Machine-learning estimates, not calculations

ML-estimated r2SCAN+rVV10 gives a film of HfB₂(0001) [P6/mmm] on MgCl₂(0001) [P3̄m1] (remark: this method failed a lab check: work of separation) a work of separation per unit area of 0.38 J/m². ML-estimated r2SCAN+rVV10 gives P42/mnm CrO2(110) on Im-3 IrAs3(110) (remark: this method failed a lab check: work of separation) a work of separation per unit area of 1.5 J/m². ML-estimated r2SCAN+rVV10 gives Fm-3m TaC(100) on Fm-3m LiCl(100) (remark: this method failed a lab check: work of separation) a work of separation per unit area of 0.38 J/m². ML-estimated r2SCAN+rVV10 predicts that a film of NbRuSb(110) [F4̄3m] on CaPtO₃(110) [Cmcm] has a work of separation per unit area of 3.45 J/m². ML-estimated r2SCAN+rVV10 gives a film of Li₃P(0001) [P6₃/mmc] on MoS₂(0001) [R3m] a work of separation per unit area of 0.38 J/m². ML-estimated r2SCAN+rVV10 predicts that a film of Pd₃S(111) [Cmcm] on Sn(110) [I4₁/amd] has a work of separation per unit area of 2.87 J/m². ML-estimated r2SCAN+rVV10 gives Ibam Ba2ZnAs2(010) on I41/amd Mg2NF(001) a work of separation per unit area of 0.63 J/m². ML-estimated r2SCAN+rVV10 predicts that a film of Pd(100) [Fm3̄m] on MoO₂(100) [P4₂/mnm] has a work of separation per unit area of 1.58 J/m². ML-estimated r2SCAN+rVV10 predicts that a film of Tc(0001) [P6₃/mmc] on Pd₃Te₂(010) [Cmcm] has a work of separation per unit area of 3.01 J/m². ML-estimated r2SCAN+rVV10 predicts that Rh(001) on ZrO2(101) (tetragonal zirconia structure) (remark: this method failed a lab check: a work of adhesion's change between two substrates) has an interface separation energy of 1.63 J/m². ML-estimated r2SCAN+rVV10 gives a film of HfN(100) [Fm3̄m] on W₅Si₃(110) [I4/mcm] a work of separation per unit area of 2.9 J/m². ML-estimated r2SCAN+rVV10 predicts that Im-3m Nb(110) on I-42d ZnGeAs2(101) (remark: this method failed a lab check: work of separation) has a work of separation per unit area of 2.64 J/m². ML-estimated r2SCAN+rVV10 gives zinc blende-type BN(110) covered by NiAl(110) (remark: this method failed its lab check) an interface separation energy of 1.4 J/m². ML-estimated r2SCAN+rVV10 gives WC-terminated W₂C(110) covered by Pb(001) (remark: this method has passed no lab check, and failed one on pairs that react) an interface separation energy of 1.8 J/m². ML-estimated r2SCAN+rVV10 predicts that Fd-3m ZrMo2(100) on Fm-3m ScB12(100) has a work of separation per unit area of 5.85 J/m². ML-estimated r2SCAN+rVV10 gives Fm-3m TaN(100) on I4/mmm SrO2(001) (remark: this method failed a lab check: work of separation) a work of separation per unit area of 2.27 J/m². ML-estimated r2SCAN+rVV10 gives a film of AgCd₂GaS₄(010) [Pmn2₁] on SnO₂(110) [P4₂/mnm] a work of separation per unit area of 1.14 J/m². ML-estimated r2SCAN+rVV10 gives a film of SiTe₂(011̄1) [P3̄m1] on CaBr₂(100) [Pnnm] (remark: this method failed a lab check: work of separation) a work of separation per unit area of 0.18 J/m². ML-estimated r2SCAN+rVV10 predicts that a film of PbCl₂(001) [Pnma] on BaF₂(111) [Fm3̄m] has a work of separation per unit area of 0.49 J/m². ML-estimated r2SCAN+rVV10 predicts that a film of LaRu₂(110) [Fd3̄m] on NbGa₃(001) [I4/mmm] has a work of separation per unit area of 3.39 J/m². ML-estimated r2SCAN+rVV10 gives a film of WC(101̄0) [P6̄m2] on Gd₂BiO₂(001) [I4/mmm] a work of separation per unit area of 3.29 J/m². ML-estimated r2SCAN+rVV10 predicts that a film of Ti(0001) [P6₃/mmc] on HfSi₂(010) [Cmcm] has a work of separation per unit area of 5.28 J/m². ML-estimated r2SCAN+rVV10 predicts that a film of NiSb(101̄1) [P6₃/mmc] on PbF₂(111) [Fm3̄m] (remark: this method failed a lab check: work of separation) has a work of separation per unit area of 0.79 J/m². ML-estimated r2SCAN+rVV10 gives a film of TaIr₃(111) [Pm3̄m] on YB₂(112̄0) [P6/mmm] a work of separation per unit area of 3.74 J/m².